Estimates, from a fitted model

Columns: ML-estimated thermal conductivity [W/(m K)]; ML-estimated Debye characteristic temperature [kelvin]; ML-estimated formation enthalpy [eV/atom]
Ba0.99Mg0.01CO3 (R-3c) | 2.24 300 -2.54
Zn0.8Fe0.2Se | 3.77 259 -0.76
HgCd3As3Ag3Se10 | 0.319 165 -0.29
Mg2SrP2 | 6.9 424 -1.13
ZnTaTe2 | 2.06 184 -0.46
FeP3 | 17.7 659 -0.41
CdSiH2O4 | 2.93 393 -1.95
CdBaSi | 1.77 237 -0.39
Bi2Rb3Br6Cl3 | 0.267 137 -1.40
YCoN | 4.75 446 -1.11
W0.01Te0.99O2 (P42/mnm, No. 136) | 2.43 237 -1.12
LiYb0.8Y0.2F4 | 2.71 392 -3.96
Si2.76Ge0.24S3.71O0.22 | 2.46 264 -0.71
FeLiS2 | 7.7 294 -0.92
CaP4Ru3 | 9.7 427 -0.77
SmNdO3 | 2.08 391 -3.77
Ca0.88Sr0.12F2 | 4.85 479 -4.24
In0.994B0.006As (F-43m, No. 216) | 16.8 244 -0.28
Ti2Pr2O7 | 1.76 500 -3.62
AgHS | 0.73 174 -0.10
CuF | 2.26 233 -1.20
Tb3Cr5O12 (Ia-3d) | 5.6 565 -3.00
In2BaGeS6 | 0.82 237 -1.08
ErBa3Cl9 | 0.77 208 -2.86
Cu0.88Au0.01Ag0.09InTe2 | 2.48 191 -0.32
Cd4CsP3 | 1.45 210 -0.30
BPb7Br2.85I0.15O7 | 0.68 151 -1.39
TeHg0.44Cd0.56 | 1.09 145 -0.35
PrPSe2S | 1.06 224 -1.25
Sc1.25Yb0.75Si2O7 (C2/m) | 5.2 580 -3.52
NaTbSe2 (Fm-3m) | 2.59 246 -1.92
AgEuSbO4 | 2.53 306 -2.02